Q: What does ML-r²SCAN give for ZrTi2Pt4Sb4 (I-42m)?
A: The predicted smallest direct gap including spin–orbit coupling (SOC) is 1.25 eV.

Task: estimate the ML-HSE06 result for cubic Ba2 Bi1 Dy1 O6 (Fm-3m, #225) (remark: 4f levels left out).
Answer: predicted smallest direct gap including spin–orbit coupling (SOC) 3.94 eV

Task: estimate the ML-r²SCAN result for tetragonal Ba1 Bi1 Ca1 La1 Nb6 O21 (P4$_2$/nnm, #134).
Answer: predicted smallest direct gap including spin–orbit coupling (SOC) 1.49 eV

Q: What does ML-HSE06 give for monoclinic Ca6 S1 Se5 (C2/m, #12)?
A: The predicted smallest direct gap including spin–orbit coupling (SOC) is 3.58 eV.

Q: What does ML-r²SCAN give for orthorhombic La1 Mo1 N9 Se3 (P2$_1$2$_1$2$_1$, #19)?
A: The predicted smallest direct gap including spin–orbit coupling (SOC) is 1.76 eV.

Task: estimate the ML-r²SCAN result for tetragonal As1 F6 K1 (P4$_2$/mcm, #132).
Answer: predicted smallest direct gap including spin–orbit coupling (SOC) 6.57 eV

Task: estimate the ML-r²SCAN result for orthorhombic Li1 Mg1 Sb1 (Pnma, #62).
Answer: predicted smallest direct gap including spin–orbit coupling (SOC) 1.26 eV

Q: What does ML-r²SCAN give for cubic Ge1 Rh1 V1 (F-43m, #216)?
A: The predicted smallest direct gap including spin–orbit coupling (SOC) is 1.07 eV.